# Estimates from a network trained on simulations

At the ML-r²SCAN level, orthorhombic CoZn2In [Pmmm] shows a N(EF) with SOC of 0.285 per eV per atom. According to ML-r²SCAN, orthorhombic Eu4Pd3Cu [Pmm2] has a single-crystal elastic constant C11 of 75 GPa. According to ML-r²SCAN, tetragonal La12Al2Co3Cu6 [P4/mmm] has an imaginary dielectric function ε2 (interband only) at 0.5 eV of 75. According to ML-r2SCAN+rVV10, C32H34F4O10 [P-1] has a volume of 8.92 Å3/atom.